- Cu3P4S3Br3 [Pnma], point defect Se_Br: ML-HSE (remark: further charges may be stable) (0/1-) charge transition level above the VBM 1.24 eV
- UC10O2N2H10Cl4 [P-1]: ML-r2SCAN+rVV10 hole effective mass 7.1 m_e
- SiO2/HfO2 (amorphous, oxide dipole layer with Pa/Sr = 75/25): ML-r²SCAN (remark: a learned potential made the glass; this method failed a lab check; the HfO2 is largely crystalline) gate threshold voltage shift -0.366 V
- Rb2Na2PbO4 [Pmn21]: ML-r²SCAN hole effective mass 8.6 m_e